Estimates, from a fitted model

For each compound: ML-estimated electron effective mass m_e* [m₀]; ML-estimated enthalpy of formation from the elements [eV atom⁻¹]; ML-estimated compression modulus [GPa]
Gd2K2Se10Ti3 | 0.95 -1.6 32.0
Li6Hf2Ni2O9 | 3.13 -2.5 125
Ca2C | 0.326 -0.19 51
Zn0.11Hg0.89S | 0.110 -0.32 55
BiMoBr4 | 1.12 -0.67 18.7
Pb0.29Sn0.71Se | 0.087 -0.45 48.3
Lu2CdO4 | 0.405 -3.1 145
Fd-3m Fe2HgSe4 | 1.12 -0.36 40.6
InGaCuO4 | 1.46 -1.7 162
CuGa2Te4 | 0.375 -0.38 37.1
Sm2CdS4 | 0.305 -1.9 71
RbHgSb | 0.0497 -0.39 22.6
Pb0.92Eu0.08Te | 0.076 -0.47 40.7
ScAlZn3O6 | 0.399 -2.7 167
Al0.76Ga0.24N | 0.327 -1.4 205
YCsS2 | 0.53 -2.2 46.1
CrPb6O10 | 3.19 -1.3 39.5
CoSb2.996Se0.004 | 0.497 -0.17 96
Al3GaP4 | 0.369 -0.72 88
Cu0.15Rb0.85HoSe2 | 0.76 -1.9 38.0
LaIn2SbAs2 | 0.159 -0.68 61
Ca3.4La0.6Bi3 | 0.483 -1.0 39.8
C5Se4 | 1.96 0.55 9.6
PrAl0.8Ga0.2O3 | 0.84 -3.5 186